Estimated by a model fitted to DFT

Within ML-r2SCAN+rVV10, orthorhombic germanium monosulfide (100) with a γ-Ni(100) overlayer (remark: this method failed a lab check: work of separation) is found to have a work of separation of 1.94 J/m².

Within ML-r2SCAN+rVV10, cubic sodium sulfide (110) with a face-centered cubic platinum(110) overlayer (remark: this method failed a lab check: work of separation) is found to have a work of separation of 1.59 J/m².

Pm-3m PrCd(111) on Pm-3m SrTiO3(100) was studied in ML-r2SCAN+rVV10 (remark: this method failed a lab check: work of separation), where its work of separation equals 2.17 J/m².

Within ML-r2SCAN+rVV10, hexagonal Ti2AlC(0001) with a cubic LaPd3(111) overlayer is found to have a work of separation of 3.75 J/m².

Within ML-r2SCAN+rVV10, pyrochlore bismuth ruthenate (111) with a titanium disilicide (010) (Fddd) overlayer is found to have a work of separation of 3.17 J/m².

Within ML-r2SCAN+rVV10, tetragonal dihafnium silicide (001) with a cubic BaNbO3(100) overlayer is found to have a work of separation of 3.15 J/m².

Within ML-r2SCAN+rVV10, delafossite PtCoO2(0001) with a L12 trinickel silicide (100) overlayer is found to have a work of separation of 6.07 J/m².

Pm-3m TiRe(111) on Pbam Y4C5(010) was studied in ML-r2SCAN+rVV10, where its work of separation equals 4.67 J/m².

P4/mmm CoPt(001) on Pm-3n Mo3Ge(100) was studied in ML-r2SCAN+rVV10, where its work of separation equals 4.34 J/m².

Within ML-r2SCAN+rVV10, P42/mnm RuO2(100) on R-3m RbTmS2(10-14) (remark: this method failed a lab check: work of separation) is found to have a work of separation of 1.02 J/m².

monoclinic arsenic telluride (100) with a tetragonal titanium aluminide (001) overlayer was studied in ML-r2SCAN+rVV10 (remark: this method failed a lab check: work of separation), where its work of separation equals 3.44 J/m².

Within ML-r2SCAN+rVV10, hexagonal potassium phosphide (0001) with a face-centered cubic gold(100) overlayer (remark: this method failed a lab check: work of separation) is found to have a work of separation of 0.85 J/m².